BaCuP2O7 in Pc, monoclinic by ML-r²SCAN and HSE06 → IR intensity summed over all modes 7522 km/mol
HfWPd2Sn2 in Pmn21, orthorhombic by ML-r²SCAN shifted to the HSE06 gap → index of refraction at 589 nm 5.25
SrY2CdO5 in Immm by ML-r²SCAN+U and HSE06 → highest polar longitudinal optical phonon frequency 691 1/cm
IrRh7 in I4/mmm, tetragonal by ML-r²SCAN → ε″ (interband, 0.5 eV) 125